Crystal & Functional & Remark & Estimated Tauc optical gap [eV] \\
\hline
a-Se0.39Ge0.37Al0.24 & ML-r²SCAN with HSE06's shift & a learned potential made the glass; this method failed a lab check & 1.3 \\